Estimates only: a machine-learned model predicted what each named method would give, and no value below is a calculation or measurement. Some random noise has been added.

The best-site segregation energy for Ga substituting for Si at the boundary between Si(110) and a film of Ir (remark: an idealized interface), according to estimated r2SCAN, is -0.9 eV.
The short answer is that the estimated r2SCAN dopant segregation energy for the Hf_i defect placed at the Tm (hcp)-on-SiGe(001) interface (remark: an idealized interface) is -1.7 eV.
If estimated r2SCAN is used for one Zn atom in place of a host Si atom where HfIr3 meets Si(111) (remark: an idealized interface), the resulting interfacial dopant segregation energy is about -1.9 eV.
Q: What is the estimated r2SCAN segregation energy per dopant atom for an interstitial Pd atom located at the Si(110)/Nb (bcc) boundary (remark: an idealized interface)? A: -1.9 eV.
Estimated segregation energy (dopant energy at the best interface site minus that inside the semiconductor) for the Zn/Si(111) interface with an extra Na atom between lattice sites (remark: an idealized interface) (estimated r2SCAN): -1.5 eV.
Applied to the Te_Si substitutional defect at the interface of IrGa on Si(110) (remark: an idealized interface), estimated r2SCAN gives the interface segregation energy as -1.6 eV.
For the dopant segregation energy for the NbAl3/Si(001) heterointerface hosting O at an interstitial site (remark: an idealized interface), the estimated r2SCAN value is about -0.56 eV.
Within estimated r2SCAN, the interface segregation energy (referenced to the dopant inside the semiconductor, negative if the best interface site attracts it) for an interstitial Zn atom at the boundary between SiGe(001) and a film of ZrSi2 (remark: an idealized interface) comes to -1.8 eV.
With the estimated r2SCAN functional, the best-site segregation energy for a substitutional S atom at the buried interface of Pt2Ge (Fe2P type)-covered Si(111) (remark: an idealized interface) works out to -1.85 eV.
Our estimated r2SCAN estimate of the interfacial dopant segregation energy for an extra Ti atom between lattice sites at the BaGe/Si(111) interface (remark: an idealized interface) is -0.5 eV.
Estimated best-site segregation energy for one Zn atom in an interstitial position at the boundary between SiGe(001) and a film of amorphous Si0.6Ca0.4O1.16N0.29 (remark: an idealized interface; a learned potential made the glass) (estimated r2SCAN): about -2.0 eV.
Applied to Be occupying one Si site at the interface of amorphous Zn0.7Zr0.3O1.3 on Si(001) (remark: an idealized interface; a learned potential made the glass), estimated r2SCAN gives the bulk-to-interface transfer energy (dopant energy at the best interface site minus that in the semiconductor) as -0.58 eV.
In estimated r2SCAN, the dopant segregation energy (positive if the dopant prefers the semiconductor interior to every interface site) associated with Ca (fcc) on Si(111) with the Mn interstitial at the interface (remark: an idealized interface) is -1.18 eV.
We consider interstitial Na at the interface that Ge(110) forms with RhTe2 (remark: an idealized interface), for which the estimated r2SCAN interfacial segregation energy is about -1.22 eV.
Our estimated r2SCAN estimate of the dopant segregation energy (best interface site relative to the semiconductor interior, negative if the interface is preferred) for a single Ni interstitial at the interface of Mo3Si (A15) on Si(110) (remark: an idealized interface) is -2.41 eV.
Going by estimated r2SCAN, the dopant segregation energy for substitutional Al on the Si site at the buried interface of ReSi-covered Si(111) (remark: an idealized interface) should be -1.3 eV.
